crystal & symmetry & theory & predicted E_onset − Eg [eV] \\
\hline
CsK15Rb2As6 & P2/c, no. 13 & ML-r2SCAN+rVV10 shifted to the HSE06 gap & 0.229 \\